Estimated by a model fitted to DFT

We ran ML-predicted HSE06 on F on the N site beside C replacing a N atom in h-BN and found that its binding energy when E_F lies at the valence band's top is 0.38 eV. We ran ML-HSE06 on a complex of O in place of one Ge atom and interstitial Be in SiGe, ordered as zinc blende (the real alloy is random) and found that its binding energy of the complex formed via O_Ge(+2) + Be_i(0) → O_Ge–Be_i(+2) is 1.41 eV. When a nearest-neighbor pair of a Mo atom occupying a Hf site and substitutional Ba on the Hf sublattice in m-HfO2 is calculated with surrogate HSE06, the binding energy (positive if they attract) (Ba_Hf(+1) + Mo_Hf(+2) → Ba_Hf–Mo_Hf(+3)) is -0.44 eV. When lutetium at a silicon site paired with a sodium interstitial in α-quartz SiO2 is calculated with ML-estimated HSE06 (remark: shallow levels aren't counted), the ε(0/-2) above the valence band maximum is 7.39 eV. When the 1NN complex of an extra Li atom between lattice sites with substitutional Pt on the C site in 4H-SiC (P63mc) is calculated with surrogate HSE06 (remark: shallow levels aren't counted), the transition level above valence band (+3/+2) is 0.3 eV. We ran ML-estimated HSE06 on a complex of C at a Sc site and a N atom occupying an O site in cubic Sc2O3 (remark: shallow levels aren't counted) and found that its transition level below conduction band (-2/-4) is 0.37 eV. When Na on Zn's site next to interstitial Ni in wurtzite ZnO is calculated with ML-HSE06 (remark: shallow levels aren't counted), the +1/0 level, VBM-referenced is 1.59 eV. We ran ML-predicted HSE06 on the K_Ce substitutional defect as a nearest neighbour of a single C atom replacing O in ceria (CeO2) (remark: shallow levels aren't counted) and found that its -1/-2 level relative to the VBM is 2.9 eV.